Estimates, from a fitted model

Columns: ML-estimated band-gap energy [eV]; ML-estimated point of fusion [kelvin]; ML-estimated characteristic Debye temperature [kelvin]; ML-estimated bulk modulus K [GPa]
KCaB₅O₉ | 4.85 1202 480 42.8
Cs₇TaP₄ | 1.48 958 120 16.1
Ga0.79In0.21P0.76Sb0.24 | 1.61 1245 350 76
CsPt0.71Te0.29Br3 | 1.75 795 110 14.0
Ba₀.₄₇Sr₀.₅₃BrI | 5.19 951 150 24.9
Ca₂YTaO₆ | 4.67 2642 490 150
Nb₂C₄I₈N₁₀O₃ | 1.75 571 150 12.2
SiAsS₃ | 2.51 729 220 15.1
PrCrS3 [Pnma] | 1.23 1775 360 97
Ta₃Li₀.₅Rb₀.₅O₈ | 4.08 1812 350 135
SrB₄S₇ | 3.86 1198 430 65
AgH₃CN₄O₂ | 3.68 433 230 17.6
KCaSbS₄ | 2.47 966 220 23.3
In3.2Ga0.8Te3 | 0.60 768 170 28.0
TlSbP2S6 | 2.30 782 190 20.2
EuZn₂GeTe₄ | 1.34 1105 190 35.0
ZnIn₂Se₃.₉S₀.₁ | 1.87 1320 210 38.1
SbOBr2 | 2.59 501 150 16.3
TmB(PO₄)₂ | 8.31 1462 520 99
SrCdGeSe4 | 2.45 1166 200 35.2
Cu₂CdSO₄ | 2.81 1044 270 59
Ag₅ReO₆ | 1.47 957 200 67
Zn0.49Mn0.51Ga2Se4 | 2.45 1268 240 46.9
Er₂GeO₅ | 5.50 2144 380 104
Lu(HoTe₂)₃ | 0.70 1754 190 44.8
VDy0.58Bi0.42O4 | 2.69 1612 360 120
K₇Fe₄Te₈ | 1.30 1005 150 18.0
Gd0.06OSn0.94 | 1.47 1215 290 39.6
Tb₄Sn(SeO)₄ | 1.22 1769 280 88
Na₄MnGe₂S₈ | 2.67 965 250 30.9
Li₀.₈Zn₀.₂Ge₁.₆Ga₀.₄N₃ | 3.56 1630 620 144
melilite-type Eu₂Be₂SiO₇ | 3.42 1925 530 158